ML-r²SCAN+rVV10 predicts that AgLaBaS$_3$ (space group Cmcm) has an energy of formation of -1.95 eV per atom.
ML-r²SCAN+rVV10 gives C$_{16}$H$_{34}$N$_6$O$_4$S$_2$ (space group P-1) an energy of formation of -0.26 eV per atom.
ML-r²SCAN+rVV10 gives ScFeAs (space group P3m1) an energy of formation of -0.72 eV per atom.
ML-r2SCAN meta-GGA gives Ga$_3$Hf$_8$N$_3$ (space group I4/mmm) an energy of formation of -1.05 eV per atom.